Q: What does ML-r2SCAN+U on a learned potential's paths give for V_O migration in TiErO3 [Pnma, #62] (path: the easiest)?
A: The migration barrier is 1.0 eV.

Task: estimate the ML-HSE06 on a learned potential's paths result for V_O migration in U2Tl2O7 [C2/m, #12] (ion charge: -2, path: the easiest).
Answer: migration barrier 0.5 eV

Task: estimate the ML-r2SCAN on a learned potential's paths result for Ba_i diffusion in GaInBa2O5 [P63/mmc, #194] (ion charge: 2, path: the easiest).
Answer: migration barrier 0.5 eV

Task: estimate the ML-HSE06 on a learned potential's paths result for O migration by the vacancy mechanism in Sr2Mg3O5 [C2/c] (charge: -2, path: the easiest).
Answer: migration barrier 0.9 eV

Q: What does ML-r2SCAN on a learned potential's paths give for As migration by the interstitial mechanism in VAs [I41md] (path: the easiest)?
A: The migration barrier is 0.5 eV.

Task: estimate the ML-r2SCAN on a learned potential's paths result for O migration by the vacancy mechanism in CaIrO3 [C2/c] (path: the easiest).
Answer: migration barrier 2.0 eV

Q: What does ML-HSE06 on a learned potential's paths give for V_F migration in ZnF2 [I41/amd, #141] (ion charge: -1, path: the easiest)?
A: The migration barrier is 0.3 eV.

Q: What does ML-r2SCAN on a learned potential's paths give for V_In migration in Tb2MgIn4Ge2Ru4 [P4/mmm, #123] (path: the easiest)?
A: The migration barrier is 0.9 eV.

Task: estimate the ML-HSE06 on a learned potential's paths result for V_Mg migration in MgAs2O5 [Cmcm, #63] (ion charge: 2, path: the easiest).
Answer: migration barrier 1.2 eV

Q: What does ML-HSE06 on a learned potential's paths give for Se_i diffusion in Mg4Te3Se [P-43m, #215] (path: the easiest)?
A: The migration barrier is 0.6 eV.

Q: What does ML-r2SCAN on a learned potential's paths give for V_Ni migration in Ni3Hf [P63/mmc, #194] (path: the easiest)?
A: The migration barrier is 1.6 eV.

Q: What does ML-HSE06 on a learned potential's paths give for V_Cu migration in CuYLaGe4O12 [P2/c, #13] (ion charge: 2, path: the easiest)?
A: The migration barrier is 1.8 eV.